Estimated by a model fitted to DFT

We ran estimated HSE06 on Fe in interstitial configuration, q = +2 in Hf0.5Zr0.5O2 in hafnia's polar orthorhombic form, with Hf and Zr in alternate (001) planes and found that its kinetic barrier to long-range diffusion is 2.39 eV. When interstitial Mn atoms carrying total charge 0 in zinc-blende GaAs is calculated with ML-predicted r2SCAN, the migration barrier is 0.42 eV. When the +4 state of the interstitial Mn atom in ZrO2 (monoclinic) is calculated with ML-predicted HSE06, the diffusion barrier is 2.37 eV. When tantalum on the aluminum site beside a gallium atom occupying an aluminum site in θ-Al2O3 is calculated with estimated HSE06, the binding energy of the pair in charge state +1 is 0.04 eV. We ran ML-HSE06 on Mo on Al's site next to interstitial O in zinc-blende AlAs (F-43m) and found that its equilibrium binding energy at the valence band's top is 0.15 eV. We ran ML-r2SCAN on the Re_B–V_B complex [-1] in BN (F-43m) (zinc-blende) and found that its energy barrier for diffusion (excluding formation) is 4.27 eV. When vanadium incorporated on the Si sublattice paired with Mo incorporated on the Si sublattice in 4H-SiC is calculated with surrogate HSE, the E_bind (Mo_Si⁻ + vanadium_Si⁻ -> (Mo_Si–vanadium_Si)²⁻, energy cost of separating the pair) is -0.01 eV. When a C_Zn substitution paired with a V_Zn vacancy in wurtzite ZnO is calculated with ML-predicted HSE06, the binding energy of the 0 complex is 2.7 eV. We ran surrogate HSE06 on As on N's site next to Re on Al's site in wurtzite AlN (P63mc) and found that its defect-pair binding energy for As_N(0) + Re_Al(0) → As_N–Re_Al(0) is 0.84 eV. When the nearest-neighbour pair of the F interstitial and N occupying one O site in polar orthorhombic HfO2 (Pca21) is calculated with estimated HSE06 (remark: shallow levels aren't counted), the charge transition level (+2/0) below the conduction band minimum is 4.17 eV. We ran estimated HSE06 on the first-neighbour pair formed by a single Y atom replacing Ga and P on the Ga sublattice in β-Ga2O3 (remark: shallow levels aren't counted) and found that its transition level above valence band (+2/0) is 3.63 eV. When the first-neighbour pair formed by Ge substituting for Si and one Na atom in an interstitial position in zircon-type HfSiO4 is calculated with ML-estimated HSE06, the neutral binding energy is 1.07 eV. When the Ag_Si-Fe_i complex in Si-I is calculated with estimated HSE06, the binding energy with the Fermi level at the valence band's top is 0.71 eV. We ran ML-predicted HSE06 on N on O's site next to interstitial K in c-In2O3 and found that its binding energy of the 0 complex is 0.5 eV. When arsenic replacing a germanium atom next to selenium replacing an oxygen atom in rutile GeO2 is calculated with estimated HSE06 (remark: shallow levels aren't counted), the energy of the +3/+2 transition above the valence band top is 0.35 eV.